# Values estimated by a neural network for materials that may not exist

HgBeSe2 in P4_2/m was studied in ML-r²SCAN+rVV10, where its heat of formation equals -0.5 eV per atom.